A fitted model's guesses for materials that may not exist (not simulated directly)

| Formula | Symmetry | Theory | Imaginary part of the interband dielectric function at 3 eV |
|---|---|---|---|
| Rh3Hf5 | P63/mcm | ML-r²SCAN | 16 |
| InTiAu2 | Fm-3m | ML-r²SCAN | 17 |
| PdAl2Ti3Se4O8 | P63/mmc | ML-r²SCAN+U | 4.3 |
| Al4Mg2Sr9 | P4/mbm | ML-r²SCAN | 4.8 |
| BaNb2Zn2Te6Pd6 | I4/mmm | ML-r²SCAN+rVV10 | 12 |
| Pd3Ga2Zn3Ca4 | Cmcm | ML-r²SCAN | 6.4 |
| CoSi7Pt7 | P4mm | ML-r²SCAN | 16 |
| Ba2Pd2ZnIr | Ibam | ML-r²SCAN+rVV10 | 11 |
| SrCo3 | R-3m | ML-r²SCAN | 10 |
| W7CrAl8Ti32O16 | Pm | ML-r²SCAN | 15 |
| Co6TiSi6 | P6/mmm | ML-r²SCAN | 13 |
| PdAg2Ga10Cd4Sr | P4/nmm | ML-r²SCAN | 11 |
| Ni8Sr2P | Amm2 | ML-r²SCAN | 10 |
| SnBa3Ni4 | P-6m2 | ML-r²SCAN | 9 |
| Ba2Mg3In5Ag4Sn | P2/m | ML-r²SCAN | 11 |
| Ir3CuB2 | P6/mmm | ML-r²SCAN | 14 |